Source of all values: a machine-learned model estimating the named method's output, not calculations or measurements. Some random noise has been added.

For the relaxed work of separation (cost per unit area of detaching the film, with the impurity on the more favourable face) of Mo(110) on TaN-ended Ta2N(10-11) (ε-Fe2N structure) with 11.3 atoms/nm² of O where the two meet (remark: not checked against measurements), estimated r2SCAN yields 1.8 J/m2.
Note that the estimated r2SCAN+rVV10 work of separation for TiN(001) in contact with HfSi(111) (FeB structure) across an interface containing 8.3 atoms/nm² of F (remark: this method has passed no lab check, and failed one on pairs that react) is about 1.0 J/m².
The estimated r2SCAN data give the interface segregation energy (lowest-energy interface site minus semiconductor bulk site) for interstitial vanadium at the interface that SiGe(110) forms with Yb (fcc) (remark: an idealized interface) as -1.4 eV.
The estimated HSE06 prediction for the neutral binding energy (referenced to the two isolated neutral defects, positive if pairing is favoured) of a single C atom replacing N immediately neighbouring Fe occupying one Ga site in GaN (P63mc) is 1.6 eV.
Property: relaxed work of separation (impurity left on the energetically preferred surface); system: Cd(0001) on Mo-ended SrMoO3(001) (cubic perovskite structure) with 1.2e15 N atoms per square centimetre where the two meet (remark: not checked against measurements); estimated r2SCAN value: 0.2 J/m2.
In the case of Ge (Fd-3m) containing Ag at an interstitial site attached to a vacancy whose nearest neighbours include one Bi, the interstitial binding energy (relative to the existing neutral cluster and a distant neutral interstitial, positive if bound) from estimated HSE06 is 2.7 eV.
As for the nearest-neighbour pair of S occupying one Se site and one N atom in place of a host Se atom in monolayer MoSe2 (remark: all defects neutral), the binding energy with estimated HSE06 comes out at about 0.9 eV.
